Neural-network predictions for possibly hypothetical materials:

ML-r2SCAN meta-GGA run on Ba9Zn14Ag6Ge7 (space group R-3m, #166) finished: permittivity at 633 nm (ε1) = 0.8
ML-r2SCAN shifted to the HSE06 gap with spin–orbit coupling run on AcLaYAgTe5 (space group Cmc2_1, #36) finished: onset of direct absorption at 10 per μm = 2.25 eV
ML-HSE06 hybrid DFT run on GaSnW2O8 (space group P-1, #2) finished: density = 7.80 g/cm³
ML-r2SCAN+rVV10 shifted to the HSE06 gap run on C14H14Cl2N2O4Pt (space group C2/c, #15) finished: Abbe number = 17.0